Provenance: each value below was estimated by a machine-learned model emulating the named method, and none was calculated or measured. Some random noise has been added.

This section concerns Au(111) in contact with Mo-ended MoB2(0001) (rhombohedral MoB2 structure) across an interface containing S at an areal density of 12.7 nm^-2 (remark: this method has passed no lab check, and failed one on pairs that react), whose relaxed film-substrate work of separation in ML-estimated r2SCAN+rVV10 is 0.4 J/m2.
The neutral-pair binding energy (positive when the pair is more stable than its separate neutral parts) that ML-estimated HSE06 assigns to one Co atom in place of a host Al atom in the first coordination shell of an extra Zn atom between lattice sites in α-Al2O3 is 2.4 eV.
The ML-estimated HSE06 number for the pair stabilization energy (energy saved by combining two neutral defects into a neutral complex) of a complex of one Cr atom in an interstitial position and a single O interstitial at nearest-neighbour separation in Si is 0.3 eV.
The ML-estimated HSE06 prediction for the association energy (energy released on pairing, with all species neutral) of a complex of one S atom in an interstitial position and vanadium at an interstitial site at nearest-neighbour separation in orthorhombic Si2N2O is 4.40 eV.
Applied to a pair of adjacent defects in zinc-blende GaP comprising one C atom in place of a host P atom and a single B atom replacing Ga (remark: all defects neutral), ML-estimated HSE06 gives the defect-pair binding energy as 0.0 eV.
Applied to anti-CdI2-type Ta2C(01-12) coated with TiAl(101), with 5.3e14 F atoms per square centimetre at the boundary (remark: this method has passed no lab check, and failed one on pairs that react), ML-estimated r2SCAN+rVV10 gives the relaxed separation energy per unit area as 1.74 J/m².
The predicted stepwise interstitial binding energy for the Fe_i defect bound to the B2V cluster in germanium (remark: all defects neutral), using ML-estimated HSE06, is 3.8 eV.
For the interstitial detachment energy (cost of moving the added interstitial far from the cluster, all species neutral) for a cluster of one Sn substituted next to a vacancy in Si (Fd-3m) with a single Na interstitial attached, the ML-estimated HSE06 value is 1.8 eV.
Estimated interfacial work of separation (both surfaces relaxed, impurity retained by the one that binds it more strongly) for the TiAl(101)-on-HfO2(110) (polar orthorhombic hafnia structure) interface carrying O at 12.3 atoms per nm² (remark: not checked against measurements) (ML-estimated r2SCAN): 1.55 J/m².
The ML-estimated r2SCAN functional places the dopant segregation energy for the W interstitial at the SiGe(001) face beneath a layer of ZrIr2 (relaxed from COD 1522490) (remark: an idealized interface) at about -2.09 eV.
When Ta(110) deposited over an amount of O equivalent to 0.56 ML on δ-MoN-type MoN(10-10) (remark: not checked against measurements) is treated with ML-estimated r2SCAN, the work of adhesion (energy per area to part the interface into relaxed surfaces, leaving the impurity where the energy is lower) is 1.50 J/m2.
In the ML-estimated HSE06 description of the 1NN complex of a single Li atom replacing W with an added Zn atom on top of the layer in monolayer WSe2, the pair binding energy (neutral charge states, negative if unbound) is about 2.3 eV.
Next is the CuZn(110)/TaN(001) (rock salt structure) boundary decorated with 5.2e14 H atoms per square centimetre (remark: not checked against measurements), where ML-estimated r2SCAN puts the relaxed work of separation at 1.25 J/m2.
The ML-estimated r2SCAN number for the dopant segregation energy (best interface site relative to the semiconductor interior, negative if the interface is preferred) of substitutional C at the interface of Si(001) with an overlayer of LaPd3 (relaxed from COD 1523422) (remark: an idealized interface) is -0.9 eV.
Note on a substitutional Bi atom at the junction of VRh3 and Si(111) (remark: an idealized interface): segregation energy (energy change on moving the dopant from inside the semiconductor to its most stable interface site) with ML-estimated r2SCAN is -0.9 eV.
